Estimated by a model fitted to DFT

At the surrogate HSE06 level, the Ba_Zr-C_O pair in m-ZrO2 shows a binding energy, neutral complex from neutral partners of 4.71 eV.